Neural-network predictions for materials that may not exist (not simulated directly)

CrSi11O25 [P2]
functional: ML-r2SCAN meta-GGA
shear modulus: 31.9 GPa

KHf3NbO9 [Pmn21]
functional: ML-r2SCAN meta-GGA
shear modulus: 69 GPa

Ca3PdAl3Ge2 [P-62m]
functional: ML-r2SCAN meta-GGA
shear modulus: 52 GPa

Zr5In4Ni [P4/mmm]
functional: ML-r2SCAN meta-GGA
shear modulus: 50 GPa